compound	space group	functional	remark	result
(221) Ga$_2$Ta$_3$ surface	P4/mbm, no. 127	ML-r2SCAN meta-GGA	-	surface formation energy 2.56 J/m^2
CuO$_6$Ta$_2$	P2$_1$/c, no. 14	ML-r2SCAN+U+rVV10	-	heat of formation -2.65 eV atom⁻¹
cubic ScPdSb (100) covered by tetragonal MgF$_2$ (110)	-	ML-r2SCAN+rVV10	this method failed a lab check	work of separation 0.60 J/m^2
B$_2$BaC$_{16}$	Cmmm, no. 65	ML-r2SCAN meta-GGA	-	bulk modulus B 114 GPa
BCs$_3$K$_5$Te$_6$	P$\bar{1}$, no. 2	ML-r2SCAN+rVV10	-	hole effective mass m$_h$* 5.2 m_e
As$_2$Ba	Cc, no. 9	ML-r2SCAN meta-GGA	without LO-TO splitting	highest-frequency Γ mode without LO–TO splitting 239 1/cm
Ca$_2$Co$_2$FeGaO$_7$	P2$_1$, no. 4	ML-r2SCAN+U	-	G-modulus 48.9 GPa
O$_9$PdTeTi$_2$Tl	P$\bar{3}$1c, no. 163	ML-r2SCAN meta-GGA	-	bulk modulus B 105 GPa